Machine-learning estimates, not calculations

Task: estimate the estimated DFT-HSE06 result for vacancy-assisted diffusion of substitutional K on C sites in SiC (P63mc) (4H, q=+1).
Answer: migration barrier 4.42 eV

Q: What does ML-estimated DFT-HSE06 give for Mg(Al)–S(O) in α-Al2O3?
A: The binding energy (positive = bound) for Mg(Al)[-] + S(O)[0] ⇌ (Mg(Al)-S(O))[-] is 0.01 eV.

Q: What does estimated DFT-HSE06 give for Al on B's site next to interstitial N in cubic BAs (F-43m)?
A: The binding energy (positive = bound) for Al(B)[0] + N(i)[+] ⇌ (Al(B)-N(i))[+] is 0.37 eV.

Q: What does estimated DFT-HSE06 give for I(O)–Ti(Mg) in B1 MgO?
A: The binding energy (positive = bound) for EF = Ev + Eg/2 is -0.04 eV.

Q: What does ML-DFT-HSE06 give for Mg(Ga)–Mo(Ga) in hexagonal GaN?
A: The binding energy (positive = bound) for Mg(Ga)[-] + Mo(Ga)[+] ⇌ (Mg(Ga)-Mo(Ga))[0] is 0.56 eV.

Q: What does ML-predicted DFT-HSE06 give for Ba(Ge)–F(i) in rutile GeO2 (P42/mnm) (remark: shallow levels aren't counted)?
A: The charge-state transition level (3-/2-) referenced to the VBM is 2.36 eV.

Q: What does ML-DFT-HSE06 give for Be(Hf)–Na(Hf) in monoclinic HfO2?
A: The binding energy (positive = bound) for Be(Hf)[-] + Na(Hf)[-] ⇌ (Be(Hf)-Na(Hf))[2-] is 1.52 eV.

Q: What does ML-DFT-HSE06 give for C on Al's site next to Ca on Al's site in wurtzite AlN (P63mc) (remark: shallow levels aren't counted)?
A: The charge-state transition level (-/0) referenced to the VBM is 4.47 eV.